Estimates, from a fitted model

# ML-estimated C12 [gigapascals]; ML-estimated bulk modulus B [GPa]; ML-estimated formation enthalpy [eV/atom]; ML-estimated Vickers hardness [GPa]
ZnTe0.9S0.1: 42.5 54 -0.64 1.38
Eu1.04Pd0.96: 36.7 54 -0.75 1.41
Mn0.97Cu0.03: 59 125 -0.05 6.0
Cl0.67V0.33: 18.3 25.0 -1.62 1.53
O0.08Ni2.92Ge: 146 190 -0.30 3.88
Rb0.95Cs0.05Cl: 6.1 16.5 -2.24 0.116
RbI0.9Br0.1 (#225): 4.22 11.7 -1.73 0.094
Mg0.97Mn0.03O2H2: 43.5 41.1 -1.90 3.56
Cu1.6Zn0.4O: 75 108 -0.75 2.80
CsNaHo6S4O10: 58 88 -2.94 6.2
titanium(IV) nitride: 136 252 -1.55 18.3
Fe0.15La0.85F3: 55 75 -4.09 3.00
GaSb2Pd2: 76 95 -0.48 4.32
Ti2CuF10: 11.6 19.3 -3.17 3.09
Cu2NiAs: 108 130 -0.14 2.92
K2AgAuCl6: 14.2 18.7 -1.18 0.87